Y2NiCoO6 (P21/c)
functional: ML-r²SCAN and HSE06
highest polar LO phonon frequency: 661 cm^-1

Ag2 Ga2 S1 Te3 (C2, no. 5)
functional: ML-r²SCAN and r²SCAN+rVV10
highest polar LO phonon frequency: 340 cm^-1

CsKNb4Ge3O17 (P-6c2)
functional: ML-DFT (r2SCAN)
highest polar LO phonon frequency: 955 cm^-1

Rb4La3CeO8 (R-3m)
functional: ML-r²SCAN and HSE06
highest polar LO phonon frequency: 480 cm^-1